crystal & space group & functional & remark & result \\
\hline
Pb$_{4}$Pd$_{4}$SrBa$_{3}$O$_{12}$ & C2/m & ML-DFT (r2SCAN) & - & energy separation between the two highest valence bands 0.03 eV \\
Mg$_{2}$Al$_{3}$Ba$_{7}$ & Cmmm & ML-DFT (r2SCAN) & - & wavelength of the dip in reflectivity 599 nm \\
ScRh$_{3}$(100)/MgS(100) & - & ML-r²SCAN+rVV10 with HSE06 band edges & this method failed a lab check & hole Schottky barrier 2.9 eV \\
Sr2GaSbS5 & Cmc21 & ML-r²SCAN+rVV10 & - & 66 component of the elastic stiffness tensor in Voigt notation 30 GPa \\
Al$_{2}$RaTe$_{4}$ & I422 & ML-r²SCAN+rVV10 shifted to the HSE06 gap & - & theoretical maximum power conversion efficiency of a 0.5 μm thick solar cell from direct absorption 3 % \\
TaIr$_{3}$(111) grown on Zr(0001) & - & ML-r²SCAN+rVV10 & - & Φ(TaIr$_{3}$) − Φ(Zr) 1.0 eV \\
Ag$_{3}$Cd$_{5}$Ti$_{6}$Se$_{3}$S$_{15}$ & P3m1 & ML-DFT (r2SCAN) & - & density of states at the Fermi level 0.24 per eV per atom \\
NiBeGeF$_{8}$ & Pmc2$_{1}$ & ML-DFT (r2SCAN) & - & r2SCAN E$_{g}$ w/o SOC 4.1 eV \\